Estimates only: a machine-learned model predicted what each named method would give, and no value below is a calculation or measurement. Some random noise has been added.

Applied to an As–Te defect pair (As_O–Te_O) in m-hafnia, surrogate HSE06 gives the binding energy (positive if they attract) (between neutral defects) as 1.3 eV.
Next is the (La_Ti–V_O) defect complex in anatase titanium dioxide, where surrogate HSE06 puts the E_bind (isolated defects minus complex) for neutral pair from neutral constituents at 3.5 eV.
The surrogate r2SCAN value of the dopant segregation energy for the YS/Si(111) interface with one Ge atom in place of a host Si atom (remark: an idealized interface) is 0.1 eV.
The short answer is that the surrogate r2SCAN bulk-to-interface transfer energy (dopant energy at the best interface site minus that in the semiconductor) for interstitial Mn at the interface of Ge(100) with an overlayer of Al (remark: an idealized interface) is about -3.1 eV.
Based on surrogate HSE06, the binding energy E_b (neutral pair from neutral constituents, energy released on pairing) for a C_Ge-Ni_Si pair in zinc-blende SiGe (F4̄3m, an ordered alloy) is estimated at 0.8 eV.
The entry for the Ni_i defect attached to the vacancy-centred Al4V cluster in diamond cubic silicon records the surrogate HSE06 interstitial binding energy (relative to the existing neutral cluster and a distant neutral interstitial, positive if bound) as 1.7 eV.
Next is the Cr(110)/TaN-terminated ε-TaN-structured TaN(11-21) stack with 1.4e14 atoms/cm² of Zr between the layers (remark: this method has passed no lab check, and failed one on pairs that react), where surrogate r2SCAN+rVV10 puts the relaxed work of separation (impurity left on the energetically preferred surface) at 3.6 J/m^2.
The surrogate HSE06 number for the binding energy (positive if they attract) (between neutral defects) of Ta on Ge's site next to Zn on Ge's site in zinc-blende SiGe (F-43m, an ordered alloy) is about 1.3 eV.
The table lists the surrogate HSE06 binding energy (positive if they attract) (between neutral defects) for copper at an interstitial site adjacent to tungsten at an interstitial site in zinc-blende Si₀.₅Ge₀.₅ (alloy with ordered site occupancy) as about 0.8 eV.
With the surrogate r2SCAN+rVV10 functional, the relaxed work of separation (cost per unit area of detaching the film, with the impurity on the more favourable face) for Li2O(111) coated with Pt(111), with 3.2e14 Cl atoms per square centimetre at the boundary (remark: this method failed a lab check: a work of adhesion's change between two substrates) works out to about 0.6 J/m^2.
The surrogate HSE06 value of the complex binding energy for neutral pair from neutral constituents (positive means attraction) for the Al_i-Ag_i complex in alpha-GaN is about 1.3 eV.
Applied to an extra Cl atom between lattice sites at the boundary between Si(100) and a film of Cr (remark: an idealized interface), surrogate r2SCAN gives the dopant segregation energy (positive if the dopant prefers the semiconductor interior to every interface site) as about -1.6 eV.
The surrogate HSE06 number for the binding energy (positive if they attract) (between neutral defects) of As on Ge's site next to Mo on Ge's site in diamond-cubic Ge (Fd-3m) is 1.21 eV.
System: an interstitial Pd atom at the interface that Si(100) forms with a-Ho2Si2O7 (remark: an idealized interface; a learned potential made the glass); functional: surrogate r2SCAN; interface segregation energy (referenced to the dopant inside the semiconductor, negative if the best interface site attracts it): -0.6 eV.
With the surrogate r2SCAN+rVV10 functional, the relaxed separation work (lower of the values for leaving the impurity on the film or on the substrate) for an overlayer of Hf(0001) on Hf-terminated HfB2(0001) with O at a coverage of 1 ML at the buried interface (remark: this method has passed no lab check, and failed one on pairs that react) works out to 2.4 J/m^2.
